Values estimated by a neural network for possibly hypothetical materials

[ML-r2SCAN+rVV10] melt-quenched amorphous Ge0.09P0.31Te0.6 (remark: a learned potential made the glass): average CN = 3
[ML-r2SCAN+rVV10] amorphous Ge14Mg6Te80 (remark: a learned potential made the glass): average CN = 3
[ML-r2SCAN+rVV10] amorphous Ga7Sn93 (remark: a learned potential made the glass): average CN = 5
[ML-r2SCAN+rVV10] melt-quenched amorphous Ge0.58Sb0.09Te0.33 (remark: a learned potential made the glass): average CN = 3
[ML-r2SCAN+rVV10] amorphous Si16Se10Te74 (remark: a learned potential made the glass): average CN = 2
[ML-r2SCAN+rVV10] melt-quenched amorphous Ga0.05P0.08Te0.61Se0.26 (remark: a learned potential made the glass): average CN = 2
[ML-r²SCAN] amorphous Fe78B13Hf9 (remark: a learned potential made the glass): average CN = 12
[ML-r²SCAN] a-Al0.9Co0.05B0.05 (remark: a learned potential made the glass): average CN = 11
[ML-r2SCAN+rVV10] melt-quenched amorphous Sn0.05As0.16Sb0.15Se0.64 (remark: a learned potential made the glass): average CN = 3
[ML-r²SCAN] a-Fe0.47Mg0.3Zr0.23 (remark: a learned potential made the glass): average CN = 12
[ML-r²SCAN] a-Co0.69Nb0.16B0.15 (remark: a learned potential made the glass): average CN = 12
[ML-r2SCAN+rVV10] melt-quenched amorphous Ag0.31Ge0.22Se0.19S0.28 (remark: a learned potential made the glass): average CN = 4
[ML-r2SCAN+rVV10] melt-quenched amorphous In0.14Ge0.25Te0.55Se0.06 (remark: a learned potential made the glass): average CN = 3
[ML-r²SCAN] amorphous Fe59Al22Ta19 (remark: a learned potential made the glass): average CN = 13
[ML-r2SCAN+rVV10] melt-quenched amorphous Al0.62C0.29H0.09 (2.149 g/cm3) (remark: a learned potential made the glass; the potential biases the coordination): average CN = 5
[ML-r2SCAN+rVV10] melt-quenched amorphous Ge0.29Si0.42Sb0.29 (remark: a learned potential made the glass): average CN = 4